Surrogate-model predictions for known or invented materials.

[ML-DFT (r2SCAN)] L12 VPd3, (111)-oriented surface: work function φ = 4.81 eV
[ML-hybrid DFT (HSE06)] BaCu2SnS4 (Ama2): estimated E_gap = 2.02 eV
[ML-hybrid DFT (HSE06)] platinum dioxide (R-3m, no. 166), (01-15)-oriented surface, from the bulk band edges: IP = 8.15 eV
[ML-DFT (r2SCAN)] Sc4ZrN4 (R-3m, no. 166), (0001)-oriented surface: work function φ = 4.50 eV
[ML-r²SCAN+rVV10] amorphous As29Ge27Se44 (remark: a learned potential made the glass): ΔE_f = -0.08 eV atom⁻¹
[ML-DFT (r2SCAN)] Ba12Sn14Sb4PtO40 (Pm), (10-1) surface: surface energy γ = 0.60 J/m^2
[ML-DFT (r2SCAN)] LaSbSiO6 (P312): static dielectric constant κ = 14.0
[ML-DFT (r2SCAN)] BaSrLa2ZnO6 (Pmc2_1, no. 26) (remark: without LO-TO splitting): maximum zone-center phonon frequency (no LO-TO splitting) = 582 cm^-1
[ML-r²SCAN+U] K2AgUCl8 (P2/m, no. 10): formation energy from the elements = -1.76 eV atom⁻¹
[ML-r²SCAN+rVV10] Rb4Tl7AgB4Se12 (P21): modulus of rigidity (G) = 7.1 GPa
[ML-r²SCAN+rVV10] C6H10O3 (P-1, no. 2): estimated E_gap = 5.34 eV
[ML-DFT (r2SCAN)] Al(OH)2F (P2_1/c, no. 14), (101)-oriented surface: IP = 7.81 eV
[ML-DFT (r2SCAN)] Cs2RbPd3F12 (C2): formation energy from the elements = -2.10 eV atom⁻¹
[ML-DFT (r2SCAN)] IrSbSe (P2_13, no. 198): electronic dielectric constant = 15.7
[ML-DFT (r2SCAN)] AgSbS2 (C2/c), at 300 K: monoisotopic lattice thermal conductivity = 0.70 W/(m K)
[ML-DFT (r2SCAN)] K4Bi3SbO12 (P-1): electronic dielectric constant = 3.66
[ML-r²SCAN+rVV10] hafnium tetrabromide (Pbca, no. 61): CBM effective mass = 3.8 m_0
[an ML model of the study of adsorption in HSE06+D4 (starting from r²SCAN+rVV10's structures)] Pd2Pt2InAl3 (P2_1, no. 4), (100)-oriented surface: O adsorption energy (HSE06+D4) = 0.46 eV
[ML-DFT (r2SCAN)] SrCdO2 (Pnma, no. 62), (101)-oriented surface: IP = 4.06 eV
[ML-r²SCAN+U+rVV10] Mg3RuO5 (Cmme, no. 67): formation energy from the elements = -2.38 eV atom⁻¹
[ML-r²SCAN+rVV10] hexagonal Cd(0001)/trigonal CaMg2As2(0001) junction (remark: this method failed a lab check): interface separation energy = 0.77 J/m^2
[ML-HSE06+SOC] InAs/CdS1−xTex (x = 0.0625) heterojunction, (110) orientation, at the in-plane lattice constant of Zn0.5625Cd0.4375Te (remark: this method failed a lab check): ΔE_v (first layer relative to the second layer) = 0.88 eV
[ML-DFT-PBEsol] BaCa5Ti2OsO14 (P312, no. 149): static dielectric constant κ = 27.5
[ML-r²SCAN+U and HSE06] BaSc3O(PO4)3 (P21/m): electronic dielectric constant = 3.01